According to ML-r2SCAN+rVV10, the (10-11) surface of Pd6Al (space group R-3m) has a work function Φ of 4.87 eV.
According to ML-r2SCAN+rVV10, Cd(0001) on ScN(001) (rock salt structure) (remark: this method failed a lab check) has an interfacial cleavage energy of 0.83 J m⁻².
At the ML-r2SCAN level, monoclinic Na2BaMo2O8(100) (space group C2/c) shows a surface energy σ of 0.35 J m⁻².
At the ML-r2SCAN+rVV10 with HSE06 band edges level, ZrS3 monolayer contacted by Bi(0001) (remark: this method failed a lab check) shows a φ_Bn of 0.10 eV.